compound & symmetry & case & theory & remark & result \\
\hline
In$_{0.25}$Al$_{0.75}$As$_{0.3125}$Sb$_{0.6875}$/Al$_{0.125}$Ga$_{0.875}$As$_{0.125}$Sb$_{0.875}$, coherently strained to (001)-oriented InP & - & - & ML-HSE06 with spin–orbit coupling & this method failed a lab check & electron barrier from the first layer into the second -0.07 eV \\
ordered Hg$_{0.5}$Zn$_{0.5}$Se & Pmn2$_1$, #31 & Zn-site vacancy & ML-DFT-HSE06 & further charges may be stable & transition level above valence band (0/-1) 0.27 eV \\
amorphous Ge13Sb19Te44Se24 & - & - & ML-DFT-HSE06 & a learned potential made the glass & estimated gap without tail states 1.49 eV \\
Y3RhIr2In2Ge & Amm2 & - & ML-DFT-r2SCAN & - & energy of formation -0.87 eV per atom \\
CdZn3Si4As8 & P2221 & (210) surface & ML-DFT-r2SCAN & - & surface energy 0.71 J/m² \\
Sr$_3$LaNb$_3$O$_{12}$ & R3, #146 & at 300 K & ML-DFT-r2SCAN & - & isotopically pure lattice thermal conductivity 1.96 W/(m K) \\
a-Ga$_{13}$Ge$_9$As$_{33}$S$_{45}$ & - & - & ML-DFT-r2SCAN & a learned potential made the glass & static dielectric constant 11.7 \\
Ba3Fe2Ta6O21 & C2/c & (001) surface & ML-r2SCAN+U & - & surface energy 1.09 J/m² \\